In place of calculations or measurements, all entries below give a machine-learned model's estimate of what the named method would yield. Some random noise has been added.

The entry for the Zn(0001)/LiGaO2(100) (β-NaFeO2 structure) boundary decorated with 10.6 atoms/nm² of H (remark: not checked against measurements) records the ML-estimated r2SCAN relaxed work of separation (impurity left on the energetically preferred surface) as about 0.1 J/m².
In ML-estimated HSE06, the stepwise interstitial binding energy associated with a single Ta interstitial attached to the vacancy-dopant cluster C2V in germanium (remark: all defects neutral) is 5.5 eV.
The trapping energy (energy released when the neutral cluster binds one more neutral interstitial) that ML-estimated HSE06 assigns to the defect in silicon made by adding a single Co interstitial to a complex of one vacancy and three Ga on adjoining lattice sites is 2.2 eV.
Q: What is the ML-estimated HSE06 association energy (energy released on pairing, with all species neutral) for a pair of adjacent defects in Si comprising a single Hf interstitial and the W_i defect? A: about 1.17 eV.
Modelling Cr(110) bonded to HfO2(101) (tetragonal zirconia structure) with Zr at an areal density of 8.0 nm^-2 in between (remark: not checked against measurements) with ML-estimated r2SCAN, one finds that the interfacial work of separation is 1.6 J/m2.
For an extra C atom between lattice sites attached to the BiV cluster in germanium, the ML-estimated HSE06 incremental binding energy (separate cluster and interstitial minus the combined complex, all neutral) is about 3.5 eV.
Modelling the vacancy-centred Be2V cluster in germanium after capturing one S atom in an interstitial position with ML-estimated HSE06, one finds that the trapping energy (energy released when the neutral cluster binds one more neutral interstitial) is 5.3 eV.
Evaluating the relaxed work of separation for Pd(001) on Y2SiO5(-111) (X2 oxyorthosilicate structure) with 10.6 atoms/nm² of S between them (remark: this method failed a lab check: a work of adhesion's change between two substrates) with ML-estimated r2SCAN+rVV10 gives about 0.8 J/m².
Using ML-estimated r2SCAN, we find that the dopant segregation energy (positive if the dopant prefers the semiconductor interior to every interface site) for the Pt_i defect at the boundary between SiGe(001) and a film of YSn3 (relaxed from COD 4343790) (remark: an idealized interface) is about -2.92 eV.
At the ML-estimated HSE06 level, the pair binding strength (energy by which the neutral pair lies below its separate neutral constituents) for a pair of adjacent defects in Ge comprising an interstitial Nb atom and W at an interstitial site is about 1.61 eV.
The neutral-pair binding energy (positive when the pair is more stable than its separate neutral parts) obtained with ML-estimated HSE06 for Se at a site normally held by O and one Ni atom in an interstitial position in adjacent positions in the bixbyite Y2O3 lattice is 0.38 eV.
The relaxed work of adhesion that ML-estimated r2SCAN+rVV10 assigns to a film of Ru(0001) on Ga-ended Ti2GaC(0001) (211 MAX structure) with C at an areal density of 8.8 nm^-2 at the interface (remark: this method has passed no lab check, and failed one on pairs that react) is about 3.51 J/m2.
The ML-estimated HSE06 functional places the binding energy (separated minus paired, all defects neutral) for an adsorbed Ru atom with Si occupying one Se site as its nearest neighbour in monolayer WSe2 at 3.06 eV.
